Compound  Functional  Remark  Predicted Tauc-plot optical bandgap [eV]
a-CrInS (atomic ratio Cr:In:S = 21:18:61)  ML-r2SCAN with HSE06's shift  a learned potential made the glass; this method failed a lab check  1.9